Surrogate-model predictions for materials that may not exist (not first-principles results)

We ran ML-r2SCAN on ScAlPt4 [R3m] and found that its resistivity ρ at 300 K is 33.5 μΩ cm.